However they are worded, all statements below give machine-learned estimates of the named method's results, not calculations or measurements. Some random noise has been added.

The short answer is that the surrogate HSE06 pair dissociation energy (energy needed to split the neutral pair into isolated neutral defects) for the As_Mo substitutional defect and one As atom in place of a host Mo atom side by side in monolayer MoTe2 is about 0.7 eV.
For the Au interstitial directly beside interstitial W in InGaAs2 (P-4m2), surrogate HSE06 gives the defect binding energy (pair and separate parts all uncharged, positive means bound) as 0.90 eV.
The neutral-pair binding energy (positive when the pair is more stable than its separate neutral parts) that surrogate HSE06 assigns to a pair of adjacent defects in ZrSiO4 (I41/amd) comprising Nb at a site normally held by Zr and N at a site normally held by O is about 4.27 eV.
Going by surrogate HSE06, the association energy (energy released on pairing, with all species neutral) for substitutional Br on the O site with Zr at an interstitial site as its nearest neighbour in Hf0.5Zr0.5O2 in hafnia's polar orthorhombic form, with Hf and Zr in alternate (001) planes should be -0.68 eV.
For zinc-blende AlAs with the C_i defect sitting right next to interstitial Hf, the neutral complex binding energy at the surrogate HSE06 level of theory is about 3.4 eV.
The surrogate HSE06 number for the defect binding energy (pair and separate parts all uncharged, positive means bound) of Ag on the B sublattice directly beside an extra Hf atom between lattice sites in BAs (F-43m) is 2.7 eV.
Estimated binding energy (drop in energy from two distant neutral defects to one neutral pair) for vanadium at an interstitial site and the S interstitial side by side in polar orthorhombic HfO2 (surrogate HSE06): about 4.52 eV.
In surrogate HSE06, the neutral binding energy (referenced to the two isolated neutral defects, positive if pairing is favoured) associated with the Re_Si substitutional defect immediately neighbouring one H atom in place of a host C atom in 3C-SiC is 1.7 eV.
With surrogate HSE06, the pair binding energy for the Cr interstitial and an interstitial S atom in adjacent positions in the TiO2 (I41/amd) lattice (remark: all defects neutral) is 3.0 eV.
The surrogate HSE06 prediction for the neutral binding energy (referenced to the two isolated neutral defects, positive if pairing is favoured) of a pair of adjacent defects in InGaZnO4 comprising Br substituting for O and the Nb-on-In substitution is about -0.6 eV.
